Rough figures, taken from calculations and perturbed at random.

Going by approximate DFT-HSE06, the Eb for neutral pair from neutral constituents (positive if bound) for a P–Sn defect pair (P_N–Sn_Ga) in hexagonal gallium nitride should be 0.09 eV.
Approximate DFT-HSE06 | Sr on Hf's site next to Ti on Hf's site in monoclinic HfO2 (P21/c) (remark: the host may rearrange around Sr_Hf–Ti_Hf(0); the host may rearrange around Sr_Hf(0)) | Eb for neutral pair from neutral constituents (positive if bound) | about 0.5 eV
Note on a vacancy–F defect pair (V_Si–F_i) in 4H-silicon carbide (P6_3mc) (remark: v_Si–F_i can rearrange into a lower defect; v_Si can rearrange into a lower defect): Eb for neutral pair from neutral constituents (positive if bound) with approximate DFT-HSE06 is 5.33 eV.
The table lists the approximate DFT-HSE06 Eb for neutral pair from neutral constituents (positive if bound) for a Hf–N defect pair (Hf_Ge–N_O) in quartz-type germania as about -0.54 eV.
Applied to a N–Zn defect pair (N_Si–Zn_Si) in diamond cubic silicon, approximate DFT-HSE06 gives the Eb for neutral pair from neutral constituents (positive if bound) as about 2.22 eV.
Density functional theory with approximate DFT-HSE06 puts the Eb for neutral pair from neutral constituents (positive if bound) for an In–Si defect pair (In_Si–Si_i) in diamond cubic silicon at 0.9 eV.
Checked the approximate DFT-HSE06 Eb for neutral pair from neutral constituents (positive if bound) for a Ge–Zr defect pair (Ge_Al–Zr_Al) in α-aluminum oxide and got about 2.25 eV.
We consider a C–N defect pair (C_O–N_O) in ferroelectric orthorhombic hafnia, for which the approximate DFT-HSE06 Eb for neutral pair from neutral constituents (positive if bound) is about 3.2 eV.
Next is Al on Si's site next to C on Si's site in 3C-SiC (F-43m) (remark: Al_Si(0) may not be converged), where approximate DFT-HSE06 puts the Eb for neutral pair from neutral constituents (positive if bound) at about 0.4 eV.
Within the approximate DFT-HSE06 approximation, the Eb for neutral pair from neutral constituents (positive if bound) for a vacancy of N next to interstitial H in Si2N2O (Cmc21) (remark: v_N–H_i(0) can rearrange into a lower defect; v_N–H_i can rearrange into a lower defect; v_N(0) can rearrange into a lower defect; v_N can rearrange into a lower defect) takes the value 3.1 eV.
System: In on Hf's site next to interstitial H in monoclinic HfO2 (P21/c); functional: approximate DFT-HSE06; Eb for neutral pair from neutral constituents (positive if bound): 5.4 eV.
Using approximate DFT-HSE06, we find that the Eb for neutral pair from neutral constituents (positive if bound) for a Ge–Si defect pair (Ge_Si–Si_N) in β-silicon nitride (remark: Ge_Si–Si_N(0) can rearrange into a lower defect; Ge_Si–Si_N can rearrange into a lower defect) is about 1.96 eV.
For Al on Si's site next to B on Si's site in 4H-SiC (P63mc), we find the approximate DFT-HSE06 Eb for neutral pair from neutral constituents (positive if bound) to be 0.79 eV.
For a B–Ga defect pair (B_Ga–Ga_As) in ZB gallium arsenide (remark: B_Ga–Ga_As can rearrange into a lower defect), the Eb for neutral pair from neutral constituents (positive if bound) at the approximate DFT-HSE06 level of theory is 0.80 eV.
For a Si–vacancy defect pair (Si_Al–V_Al) in α-aluminum oxide (remark: Si_Al–v_Al can rearrange into a lower defect; v_Al can rearrange into a lower defect), approximate DFT-HSE06 gives the Eb for neutral pair from neutral constituents (positive if bound) as 6.9 eV.
Method: approximate DFT-HSE06; property: Eb for neutral pair from neutral constituents (positive if bound); structure: a C–C defect pair (C_Si–C_i) in 4H-silicon carbide (P6_3mc); value: about 3.47 eV.
For the Eb for neutral pair from neutral constituents (positive if bound) of a C–Ti defect pair (C_O–Ti_Al) in alpha-aluminum oxide (R-3c), approximate DFT-HSE06 yields about 2.14 eV.
